Learned estimates of DFT results for materials that may not exist

ML-r²SCAN+rVV10 with HSE06 band edges gives the Bi(01-12)/1L-BiOBr contact (remark: this method failed a lab check) an electron injection barrier of -0.34 eV.

ML-r²SCAN+rVV10 with HSE06 band edges gives the HfSiS/1L-PdS2 contact (remark: this method failed a lab check) an electron injection barrier of 0.76 eV.

ML-r²SCAN+rVV10 with HSE06 band edges predicts that the CoSi2(111)/1L-HfSe2 contact (remark: this method failed a lab check) has an electron injection barrier of 0.29 eV.

ML-r²SCAN+rVV10 with HSE06 band edges gives monolayer PtSe2 on Nb2CS2 (remark: this method failed a lab check) an electron injection barrier of 1.39 eV.